- Ca7Mn2Si7Hg7Pd (R3m): ML-r2SCAN plasma frequency 2.5 eV
- Au4 Sc5 Si4 Sr5 (Pm-3m): ML-r2SCAN plasma frequency 1.9 eV
- TeHf4Zn (P4/mmm): ML-r2SCAN plasma frequency 3.3 eV
- Cu3Se2S (P63/mmc): ML-r2SCAN+rVV10 plasma frequency 3.1 eV
- Y2Pd3PtZn4 (P-42m): ML-r2SCAN plasma frequency 4.7 eV
- Sc3Se3S (P21/m): ML-r2SCAN+rVV10 plasma frequency 2.7 eV
- Al4 Co7 Os1 Pr8 (Pnma): ML-r2SCAN plasma frequency 1.4 eV
- B2 La1 N3 Ni2 Y2 (I4/mmm): ML-r2SCAN plasma frequency 4.0 eV
- BaSrCa3Ga (P4/mmm): ML-r2SCAN plasma frequency 2.2 eV
- Cu1 Sb3 Ti5 (P63/mcm): ML-r2SCAN plasma frequency 2.4 eV
- Ni1 O2 Te1 (P2/c): ML-r2SCAN plasma frequency 4.2 eV
- Ba1 Co2 P2 (I4/mmm): ML-r2SCAN plasma frequency 4.1 eV
- As1 Bi1 Hf3 (Pnma): ML-r2SCAN+rVV10 plasma frequency 2.3 eV
- CuCr2S4 (Fd-3m): ML-r2SCAN+rVV10 plasma frequency 2.0 eV
- Al4 Ir1 Tm3 Zr1 (P-1): ML-r2SCAN plasma frequency 2.4 eV
- Ir4 Nb3 Sn1 (R-3m): ML-r2SCAN plasma frequency 4.2 eV
- Au1 C4 Hf2 N3 Y13 (P4/mmm): ML-r2SCAN plasma frequency 2.0 eV
- Cu1 Pd5 Rh6 (Immm): ML-r2SCAN plasma frequency 4.8 eV
- PdPt2Zn6 (C2/m): ML-r2SCAN plasma frequency 6.5 eV
- Ga2 In2 Zn1 (P4/mbm): ML-r2SCAN plasma frequency 8.2 eV
- Ag4Ga (P21/m): ML-r2SCAN plasma frequency 6.8 eV
- C1 Ga1 Y2 (R3m): ML-r2SCAN plasma frequency 3.1 eV
- La1 Mg2 Rh1 (Cmcm): ML-r2SCAN plasma frequency 3.3 eV
- Ni1 Sb1 Sc4 (F-43m): ML-r2SCAN plasma frequency 1.2 eV